# Output of a DFT surrogate for real and hypothetical materials

## F-43m CdS(110) on R-3c GaF3(01-12)
ML-r2SCAN+rVV10 with HSE06 band edges results
valence band offset E_v(film) − E_v(substrate): 4.8 eV

## Cr₄₀Si₁₂Sb₃As₉ (space group Pma2, No. 28)
ML-r2SCAN, quasi-harmonic to first order results
mean linear thermal expansion coefficient at 300 K from r2SCAN: 13 ppm/K

## InP–AlAs₀.₅₆₂₅Sb₀.₄₃₇₅ heterointerface, pseudomorphic on InAs(001)
ML-HSE06 + SOC results
remark: this method failed a lab check
conduction band offset E_c(second layer) − E_c(first layer): 0.6 eV

## CsLiO(301) slab (space group Pnma, No. 62)
ML-r2SCAN+U results
E_surf: 0.3 J m-2

## Cs₃SrCa₂Cl₉ (space group P3̄m1, No. 164)
ML-r2SCAN+rVV10 results
CBM effective mass: 0.5 m0

## Ba₂Sr₃Si₇ (space group P6̄2m, No. 189)
ML-r2SCAN results
shear modulus μ: 32 GPa

## amorphous Si70B30 oxynitride with 26% N
ML-r2SCAN results
remark: a learned potential made the glass
ε_s: 4.5

## GaBeSI (space group P3̄m1, No. 164)
ML-r2SCAN+rVV10 results
shear modulus μ: 19 GPa

## K₃PdF₅ (space group P4/mbm, No. 127)
ML-HSE06 results
optical dielectric constant: 2.1

## 1L HfSe₂/ZrSiS interface
ML-r2SCAN+rVV10 with HSE06 band edges results
remark: this method failed a lab check
electron barrier height: 0.3 eV

## Si0.125Ge0.875/In0.375Ga0.625P on GaAs(001)
ML-HSE06 + SOC results
remark: this method failed a lab check
valence band offset E_v(first layer) − E_v(second layer): 0.9 eV

## Cu(001) on SrF2(110) (fluorite structure)
ML-r2SCAN+rVV10 with HSE06 band edges results
electron barrier height: 3.8 eV